ML-HSE06 predicts that the (10-10) face of MgCdTi2O6 in #146 (from the bulk band edges) has an ionization potential of 7.64 eV.

ML-r2SCAN with HSE06 band edges predicts that a Zn atom occupying a Li lattice site (Zn_Li) in Li2CN2 in #139 (under the most favorable growth conditions for the defect) (remark: further charges may be stable) has a formation energy with Fermi level in mid gap of 1.86 eV.